All results below come from a machine-learned surrogate that estimates what the named method would give; none is a calculation or measurement. Some random noise has been added.

Checked the estimated HSE06 neutral-state binding energy for a single vanadium interstitial with Sn at a site normally held by Zr as its nearest neighbour in monoclinic ZrO2 and got 1.0 eV.
In the estimated r2SCAN description of Zr at an interstitial site at the Ge(001) face beneath a layer of Zr (remark: an idealized interface), the segregation energy per atom (most stable interface position minus a position inside the semiconductor) is about -3.75 eV.
Based on estimated r2SCAN, the dopant segregation energy (positive if the dopant prefers the semiconductor interior to every interface site) for an extra Ag atom between lattice sites at the interface between amorphous Ga2O3 and Si(001) (remark: an idealized interface; a learned potential made the glass) is estimated at -1.8 eV.
[estimated r2SCAN] The solute segregation energy (energy with the dopant at its preferred interface site less that with it in the semiconductor) for Be occupying one Ge site at the interface of YSn3 on Ge(001) (remark: an idealized interface) is -1.0 eV.
With estimated HSE06, the neutral complex binding energy for SiGe, ordered as zinc blende (the real alloy is random) containing one Ni atom in place of a host Si atom and Ni on the Si sublattice as nearest neighbours is 0.37 eV.
Evaluating the interstitial trapping energy for Si containing the Na interstitial attached to a single Al4V defect (remark: all defects neutral) with estimated HSE06 gives about 1.34 eV.
The estimated r2SCAN number for the dopant segregation energy (best interface site relative to the semiconductor interior, negative if the interface is preferred) of the LaGe/SiGe(110) heterointerface hosting an extra Hf atom between lattice sites (remark: an idealized interface) is -1.6 eV.
Estimated total binding energy (fully separated minus clustered, neutral charge states throughout) for the B2Ge2V complex in Si (Fd-3m) (estimated HSE06): about 2.7 eV.
We report the estimated r2SCAN bulk-to-interface segregation energy for Na (bcc) on Si(110) with the Sn-on-Si substitution at the interface (remark: an idealized interface) as about -0.6 eV.
As for Na occupying one Mo site directly beside an added Cr atom on top of the layer in monolayer MoS2, the binding energy (energy released when two neutral defects form a neutral pair) with estimated HSE06 comes out at 6.8 eV.
